Calculated results with some random noise added

| Compound | Space group | Case | Theory | Remark | Result |
|---|---|---|---|---|---|
| baddeleyite-type HfO2 | - | Al substituting for Hf next to substitutional Ba on the Hf sublattice | approximate HSE06 | the host may rearrange around Al_Hf–Ba_Hf(0); the host may rearrange around Al_Hf–Ba_Hf(-1) | transition level above valence band (0/-1) 1.39 eV |
| HfZrO4 | Pc | F on O's site next to W on Hf's site, an ordered alloy | approximate HSE06 | - | transition level above valence band (+2/+1) 3.35 eV |
| 3C-SiC | - | Al_Si-V_C complex | approximate HSE06 | - | transition level above valence band (+1/0) 1.94 eV |